Estimates for ideal, clean interfaces

At the estimated r2SCAN+rVV10 level, Pm-3m LuPd(111) on P63/mmc ScTe(10-10) shows an interface separation energy of 1.08 J/m2.
At the estimated r2SCAN+rVV10 level, a hexagonal Zn(0001)/tetragonal InGaP₂(100) [zincblende (110)] junction (remark: this method failed a lab check: work of separation) shows an interface separation energy of 0.83 J/m2.
At the estimated r2SCAN+rVV10 level, an anticotunnite Cs₂S(100)/TiO₂(112) [I4₁/amd] junction shows an interface separation energy of 0.44 J/m2.
According to estimated r2SCAN+rVV10, a hexagonal Sc₅Ge₃(10-10)/hexagonal Hf(10-11) junction has an interface separation energy of 3.18 J/m2.
According to estimated r2SCAN+rVV10, a monoclinic Nb₂Se(001)/tetragonal KN₃(112) junction (remark: this method failed a lab check: work of separation) has an interface separation energy of 0.6 J/m2.
At the estimated r2SCAN+rVV10 level, a hexagonal AgCoO₂(10-10)/1:2 ordered perovskite Ba₃MgNb₂O₉(10-12) junction shows an interface separation energy of 1.29 J/m2.
According to estimated r2SCAN+rVV10, a tetragonal Pd₄S(001)/B1 NaI(100) junction (remark: this method failed a lab check: work of separation) has an interface separation energy of 0.86 J/m2.
According to estimated r2SCAN+rVV10, an Ag(111) coating on Nb-terminated NbB₂(0001) (remark: this method has passed no lab check, and failed one on pairs that react) has a work of interfacial separation per unit area of 3.29 J/m2.